Machine-learning estimates, not calculations

Crystal & Symmetry & Case & Functional & Remark & 0/-2 ionization level above the VBM [eV] \\
\hline
monoclinic HfO2 & P21/c & Al occupying one Hf site and the P_Hf substitutional defect side by side & ML-estimated HSE06 & shallow levels aren't counted & 4.3 \\